| compound | space group | case | theory | remark | result |
|---|---|---|---|---|---|
| PdC6N2H18Cl2 | C2/m, #12 | - | ML-r2SCAN+rVV10 | - | CBM effective mass 6.6 m₀ |
| Ga3 In1 N4 (100) surface | P2_13, #198 | - | ML-r2SCAN+rVV10 | - | ionization potential (IP) 5.53 eV |
| Zn0.875Mg0.125Se0.625Te0.375/In0.875Ga0.125As0.6875P0.3125 on InP(001) | - | - | ML-HSE06 with spin–orbit coupling | this method failed a lab check | band offset VBM(first layer) − VBM(second layer) -0.41 eV |
| amorphous Hf61Sb39 oxide | - | - | ML-r2SCAN+rVV10 | a learned potential made the glass | mass per unit volume 7.81 g/cm^3 |
| Cl3 Nb1 Se1 | P2/c, #13 | - | ML-r2SCAN and r2SCAN+rVV10 | - | ε_s 6.6 |
| NaCa4InAs4 | P21 | - | ML-DFT-r2SCAN | - | elastic shear modulus 23.9 GPa |
| TiN(001) on Li3PO4(110) (lithiophosphate structure) | - | - | ML-r2SCAN+rVV10 | this method failed a lab check | interfacial work of separation 0.66 J m⁻² |
| single-layer gallium(II) sulfide contacted by zinc(10-10) | - | - | ML-r2SCAN+rVV10 with HSE06 band edges | this method failed a lab check | n-type SBH 0.74 eV |
| Fe4RuIr3 | I4/mmm | - | ML-DFT-r2SCAN | - | plasma frequency 3.52 eV |
| trimolybdenum silicide/SiGe(100) | - | - | ML-r2SCAN with HSE06 band edges | this method failed a lab check | n-type SBH 0.67 eV |
| hafnium | P6_3/mmc, #194 | dilute limit of Al doping | ML-DFT-r2SCAN | - | heat of solution ΔH_sol from the pure element -0.63 eV |
| scandium monosilicide/N-terminated diamond(110) | - | - | ML-r2SCAN with HSE06 band edges | this method failed a lab check | n-type SBH 2.74 eV |
| tungsten(110) in contact with wurtzite-structured gallium nitride (11−20) | - | - | ML-r2SCAN+rVV10 with HSE06 band edges | - | n-type SBH 0.98 eV |
| Ca4Zn7InSi6Au2 | P-4m2 | - | ML-DFT-r2SCAN | - | plasma frequency 4.42 eV |
| C9 Ni1 Ta6 Zn2 | P-31c, #163 | - | ML-DFT-r2SCAN | - | elastic shear modulus 146 GPa |
| Al3 As6 Ga1 In2 | I-42d, #122 | - | ML-r2SCAN+rVV10 | - | bulk modulus B 71 GPa |
| O9 Sr3 W2 | C2/c, #15 | - | ML-DFT-r2SCAN | - | predicted energy gap 3.23 eV |
| Be2 Co6 Mg1 Th4 | R3m, #160 | - | ML-DFT-r2SCAN | - | elastic shear modulus 32.2 GPa |
| Ni3Sb/H-terminated diamond(100) | - | - | ML-r2SCAN with HSE06 band edges | this method failed a lab check | n-type SBH 4.91 eV |
| amorphous Ge20Ga80 | - | - | ML-r2SCAN+D3 | a learned potential made the glass | formation energy -0.48 eV atom⁻¹ |
| a-Mg64N36 | - | - | ML-DFT-r2SCAN | a learned potential made the glass | mass per unit volume 2.49 g/cm^3 |
| Al7 P8 Sc1 | P3m1, #156 | Al monovacancy (VAl), at the chemical potential limit most favorable to the defect | ML-r2SCAN with HSE06 band edges | further charges may be stable | formation energy with the Fermi level at midgap 3.50 eV |
| Mo5 Ni6 Ti1 (001) surface | P2/m, #10 | - | an ML model of the study of adsorption in HSE06+D4 (starting from r2SCAN's structures) | - | ΔE_ads(CO) at the HSE06-D4 level -2.27 eV |
| a-SiO2/(Ca,V)O_x/a-HfO2 (Ca:V = 50:50 in the interlayer) | - | - | ML-DFT-r2SCAN | a learned potential made the glass; this method failed a lab check; the HfO2 is largely crystalline | gate threshold voltage shift -0.462 V |
| amorphous Zn43In38Ga19 oxide | - | - | ML-DFT-r2SCAN | a learned potential made the glass | static relative permittivity ε_r 14.1 |
| Pd1 Si1 V1 | Pnma, #62 | palladium–vanadium anti-site defect pair, charge: 0 | ML-DFT-r2SCAN | - | ΔE for site exchange of a nearby atom pair 1.23 eV |
| monoclinic tantalum diantimonide (20-1)/tetragonal SrZrN2(001) stack | - | - | ML-r2SCAN+rVV10 with HSE06 band edges | this method failed a lab check | n-type SBH 1.40 eV |
| orthorhombic lanthanum chromite (100) on a cubic Ca3BiN(110) substrate | - | - | ML-r2SCAN+rVV10 with HSE06 band edges | - | band offset VBM(film) − VBM(substrate) -3.59 eV |
| Ce1 F8 Hg2 | C2/m, #12 | - | ML-DFT-r2SCAN | - | CBM effective mass 31 m₀ |
| Cu1 S4 Sr1 Ta1 | P2_1/m, #11 | - | ML-G0W0 with spin-orbit coupling | - | predicted energy gap 2.87 eV |
| crystalline MgTa on amorphous Al2O3 with 4.5 O/nm² between them | - | - | ML-DFT-r2SCAN | a learned potential made the glass; this method failed a lab check | EWF 3.37 eV |
| Bi4 Ga1 In3 | P-43m, #215 | - | ML-DFT-HSE06 | - | predicted energy gap 0.00 eV |